Estimated by a model fitted to DFT

cubic GaAs, complex of Be at an interstitial site and substitutional As on the Ga site at nearest-neighbour separation by estimated HSE06 => complex binding energy with E_F at mid-gap 0.64 eV
HfZrO4 [Pc], Ca_Hf-Fe_Zr complex, an ordered alloy by ML-predicted HSE06 => neutral-state association energy 0.7 eV
monoclinic ZrO2, Nb on Zr's site next to Sn on Zr's site by surrogate HSE06 (remark: shallow levels aren't counted) => CBM-referenced depth of ε(+1/0) 1.35 eV
ferroelectric orthorhombic HfO2, N_O-F_i pair by surrogate HSE06 => reaction energy gain for N_O(+4) + F_i(0) → N_O–F_i(+4) 2.11 eV
4H-SiC, Be-on-Si substitution in the first coordination shell of the Ni_C substitutional defect by ML-predicted HSE06 (remark: shallow levels aren't counted) => +3/+2 level relative to the VBM 0.02 eV
wurtzite GaN, single Y atom replacing Ga with an empty Ga lattice site as its nearest neighbour by ML-estimated HSE06 (remark: shallow levels aren't counted) => transition level below conduction band (-1/-2) 1.4 eV
wurtzite AlN [P63mc], nearest-neighbour pair of the Fe-on-Al substitution and one Cl atom in an interstitial position by ML-estimated HSE06 (remark: shallow levels aren't counted) => transition level above valence band (-1/-2) 4.06 eV
diamond cubic Si, O on Si's site next to Sn on Si's site by ML-HSE06 (remark: shallow levels aren't counted) => thermodynamic charge transition level (+2/+1) from the valence band 0.21 eV